README: all listed values are machine-learned estimates of what the stated method would give and should not be cited as calculations or measurements. Some random noise has been added.

The ML-predicted HSE06 functional places the pair dissociation energy (energy needed to split the neutral pair into isolated neutral defects) for F on the Ge sublattice and the Fe_i defect on neighbouring sites in SiGe at 2.3 eV.
Checked the ML-predicted HSE06 overall binding energy for a vacancy decorated with one Be and one Ge on adjacent substitutional sites in silicon (remark: all defects neutral) and got 1.8 eV.
With the ML-predicted HSE06 functional, the total cluster binding energy for a vacant site bordered by three Zn and one In in substitutional positions in silicon (remark: all defects neutral) works out to about 6.5 eV.
The table lists the ML-predicted HSE06 pairing energy (isolated neutral defects minus neutral pair, positive if bound) for a complex of the N interstitial and a single Fe interstitial at nearest-neighbour separation in SiGe (F-43m) as 1.3 eV.
For SiGe, ordered as zinc blende (the real alloy is random) containing Li at an interstitial site and Zr on the Ge sublattice as nearest neighbours, we find the ML-predicted HSE06 binding energy (cost of moving the two defects far apart, all species neutral) to be 0.80 eV.
The entry for a defect pair in silicon with a single Ti atom replacing Si next to substitutional F on the Si site (remark: all defects neutral) records the ML-predicted HSE06 defect-defect binding energy as 2.78 eV.
For one Fe atom in an interstitial position in the first coordination shell of Pt substituting for Ge in SiGe, ordered as zinc blende (the real alloy is random), ML-predicted HSE06 gives the neutral-state binding energy as 1.5 eV.
With the ML-predicted HSE06 functional, the binding energy (separated minus paired, all defects neutral) for one C atom in place of a host Si atom immediately neighbouring the Sc interstitial in SiGe works out to about 0.58 eV.
Q: What is the ML-predicted HSE06 neutral-pair binding energy (positive when the pair is more stable than its separate neutral parts) for the nearest-neighbour pair of an interstitial Nb atom and a single vanadium interstitial in Si (Fd-3m)? A: 0.9 eV.
At the ML-predicted HSE06 level, the neutral-pair binding energy for the S_Ge substitutional defect adjacent to substitutional Li on the Ge site in germanium is 3.0 eV.
System: Ag substituting for Ge paired with an extra Zr atom between lattice sites at nearest-neighbour distance in germanium (remark: all defects neutral); functional: ML-predicted HSE06; binding energy: 2.0 eV.
Going by ML-predicted HSE06, the defect-defect binding energy for a single S atom replacing Si paired with interstitial Au at nearest-neighbour distance in Si (remark: all defects neutral) should be 1.8 eV.
For reference, the ML-predicted HSE06 neutral complex binding energy for one Li atom in an interstitial position next to substitutional Fe on the Ge site in germanium is 1.4 eV.
Based on ML-predicted HSE06, the interstitial-to-cluster binding energy for the vacancy-dopant cluster CV in Ge (Fd-3m) with the Nb interstitial attached (remark: all defects neutral) is estimated at 4.5 eV.
